MoBeO4 (#82); ML-r2SCAN+U; shear modulus: 12.8 GPa